# Values estimated by a neural network for real and hypothetical materials (not calculations)

Ir2 Sn2 Sr1 [I4/mmm], Sn–Ir exchange defect, charge: 0
functional: ML-r2SCAN
swap energy ΔE_swap for two nearby atoms: 2.63 eV

Ag3 In2 Te6 Y1 [I-4], Y–In exchange defect, charge: 0
functional: ML-r2SCAN
swap energy ΔE_swap for two nearby atoms: 1.19 eV

SrPtAl [Pnma], Al and Sr on each other's sites, charge: 0
functional: ML-r2SCAN
swap energy ΔE_swap for two nearby atoms: 2.11 eV

Er3La2Al3O12 [Ia-3d], Al and La on each other's sites, charge: 0
functional: ML-r2SCAN
swap energy ΔE_swap for two nearby atoms: 3.41 eV

Ag1 As2 V1 [P-3], As–V exchange defect, charge: 0
functional: ML-r²SCAN+rVV10
swap energy ΔE_swap for two nearby atoms: 2.41 eV

Ca6 Cu1 Pd2 [Ia-3d], Cu–Pd exchange defect, charge: 0
functional: ML-r2SCAN
swap energy ΔE_swap for two nearby atoms: 0.23 eV

Cu3Au [Pm-3m], Au and Cu on each other's sites, charge: 0
functional: ML-r2SCAN
swap energy ΔE_swap for two nearby atoms: 0.28 eV

C2 Cd1 K2 O6 [R-3m], Cd–K exchange defect, charge: 0
functional: ML-r2SCAN
swap energy ΔE_swap for two nearby atoms: 1.71 eV

ordered MgSe0.75Te0.25 [P-43m], Te–Se exchange defect, charge: 0
functional: ML-r2SCAN
swap energy ΔE_swap for two nearby atoms: 0.09 eV

Ge1 S4 V2 [C2/m], Ge–V exchange defect, charge: 0
functional: ML-r2SCAN
swap energy ΔE_swap for two nearby atoms: 1.33 eV

Ba2FeNbO6 [Fm-3m], Fe and Nb on each other's sites, charge: 0
functional: ML-r2SCAN
swap energy ΔE_swap for two nearby atoms: 1.14 eV

Ca1 Mo2 O9 Sn3 [P-3m1], Ca–Mo exchange defect, charge: 0
functional: ML-r2SCAN
swap energy ΔE_swap for two nearby atoms: 1.84 eV

In3 Pd1 Sn2 Y3 [P-62m], In–Sn exchange defect, charge: 0
functional: ML-r2SCAN
swap energy ΔE_swap for two nearby atoms: 0.36 eV

Bi2Ga4S9 [P21/m], Bi and Ga on each other's sites, charge: 0
functional: ML-r²SCAN+rVV10
swap energy ΔE_swap for two nearby atoms: 1.72 eV

Nd4 Pm1 Se8 Tm3 [R-3m], Pm–Tm exchange defect, charge: 0
functional: ML-r²SCAN+rVV10
swap energy ΔE_swap for two nearby atoms: -0.07 eV

SrLiAs [P1], As and Li on each other's sites, charge: 0
functional: ML-r2SCAN
swap energy ΔE_swap for two nearby atoms: 3.82 eV